titanium carbide contact on zinc oxide (0001)
functional: ML-r²SCAN with HSE06 band edges
remark: this method failed a lab check
hole barrier: 2.92 eV

CsRb2As2Br9 (space group P21212)
functional: ML-r²SCAN and r²SCAN+rVV10
highest polar longitudinal frequency: 251 cm-1

orthorhombic intermetallic BaLaRhPd (space group Pmmn)
functional: ML-r²SCAN
rms Fermi velocity: 4.10 ×10⁵ m/s

orthorhombic copper rhodium boride (CuRh₃B₂) (space group Ibam)
functional: ML-r²SCAN
highest plasma frequency: 4.95 eV

AgTaZr2Se6 (space group Cmcm)
functional: ML-r²SCAN+rVV10
density: 6.58 g/cm³

YMg3Sr4 (space group R-3m)
functional: ML-r²SCAN
interband ε2 (1.5 eV): 11.4

cubic palladium disulfide (space group Pa3̄)
functional: ML-r²SCAN
permittivity at 633 nm (ε2): 3.8

tetragonal CaBeFeSiB₂ (space group P4/nmm)
functional: ML-r²SCAN+rVV10
volume: 11.7 Å³/atom